## (HfO2)0.698(ZrO2)0.201(Y2O3)0.058(TiO2)0.042 glass
ML-DFT-r2SCAN results
remark: a learned potential made the glass
static dielectric constant: 20.5